Machine-learning estimates (not first-principles results).

When a single Ag ↔ P site swap in AgP4 (space group Cc) (charge: 0) is calculated with ML-r²SCAN, the formation energy of a close antisite pair is 1.96 eV.

When Fm-3m Na2Te (111) with an I-42d AgAlTe2 (101) overlayer is calculated with ML-r2SCAN+rVV10 with HSE06 band edges, the band offset VBM(film) − VBM(substrate) is 0.18 eV.

We ran ML-r2SCAN+rVV10 with HSE06 band edges on I41/amd ZrSiO4 (100) with a P-3m1 BaMg2Sb2 (0001) overlayer and found that its band offset VBM(film) − VBM(substrate) is 4.81 eV.

When NdAg2Pt2 (space group I4/mmm) is calculated with ML-r²SCAN, the shear modulus of elasticity is 33.6 GPa.

When a crystalline Nb3WC4 gate electrode on a-Al2O3, with 4.5 interfacial O atoms per nm² is calculated with ML-r²SCAN (remark: a learned potential made the glass; this method failed a lab check), the effective work function is 4.30 eV.

When a C2/c BiO2 (100)/Pa-3 PtP2 (100) stack is calculated with ML-r2SCAN+rVV10 (remark: this method failed a lab check), the W_sep is 1.64 J/m2.

We ran ML-r²SCAN on ZrAl2Te6Pt9Rh9 (space group P-3m1) and found that its estimated energy band gap is 0.00 eV.

We ran ML-LDA on the (101) Nb5Mo surface (space group P4/mmm) and found that its work function is 4.09 eV.

When Pr_Hg in HgS (space group F-43m) is calculated with ML-r2SCAN+rVV10 with HSE06 band edges (remark: further charges may be stable; 4f levels left out), the E(+/0) - E_VBM is 0.35 eV.

When the (0001) Li2SrZr2N4 surface (space group R-3m) is calculated with ML-r²SCAN, the E_vac − E_VBM is 2.17 eV.

We ran ML-r²SCAN on Ge as a dilute alloying solute in Pd (space group Fm-3m) and found that its heat of solution ΔH_sol from the pure element is -1.45 eV.

When 60.2Ta2O5-16.8Nb2O5-23GeO2 glass (mol%) is calculated with ML-r2SCAN+rVV10 (remark: a learned potential made the glass), the E is 83 GPa.

We ran ML-r²SCAN on Nb4C3N (space group Pm-3m) and found that its shear modulus of elasticity is 203 GPa.

We ran ML-r2SCAN+rVV10 with HSE06 band edges on P21/c La2SiO5 (10-1) with an I-4 Hg2GeSe4 (001) overlayer and found that its band offset VBM(film) − VBM(substrate) is 1.66 eV.

When the (111) LaPd2Ni surface (space group Fm-3m) is calculated with ML-r²SCAN, the work function is 3.05 eV.

When amorphous B59Ca25Fe16 oxide is calculated with ML-r²SCAN (remark: a learned potential made the glass), the static relative permittivity εr is 7.8.